formula; symmetry; theory; remark; result
Ca6PdO8; Fm-3; ML-r²SCAN; -; electronic polarizability α_e 26.3 Å³ per formula unit
BeAl₂S₄; Fd-3m, #227; ML-r2SCANh, of the electrons alone, at long wavelengths; -; index of refraction 2.37
BaHg₂SiSeS₃; P1, #1; ML-r²SCAN; -; Fröhlich α (holes) 2.38
K₂NaAlAs₂; Ibam, #72; ML-r2SCAN+rVV10 shifted to the HSE06 gap; -; predicted absorption edge offset above E_g 0.237 eV
Na₂Mn(RhO₄)F; P2₁/c, #14; ML-r2SCAN+U; -; mean-field critical temperature 69 K
Sr₆As₂P₃Te; C2/m, #12; ML-r2SCAN+rVV10; -; lowest plasma frequency ω_p 1.04 eV
HgInAlTe2Se2; P1; ML-r2SCAN+rVV10 shifted to the HSE06 gap; -; refractive index at a wavelength of 589 nm 3.29
4H-SiC(000-1)–Rh₃Se₈ interface; -; ML-r2SCAN with HSE06 band edges; this method failed a lab check; p-type Schottky barrier 1.43 eV